Surrogate-model predictions

ML-r2SCAN+rVV10 run on Pt₂Ge(101̄0) [P6̄2m] on a Hf(101̄1) [P6₃/mmc] substrate finished: work of separation per unit area = 4.8 J/m^2
ML-r2SCAN+rVV10 run on Y₃Ge₅(011) [Fdd2] on a SiS₂(110) [Ibam] substrate (remark: this method failed a lab check: work of separation) finished: work of separation per unit area = 0.5 J/m^2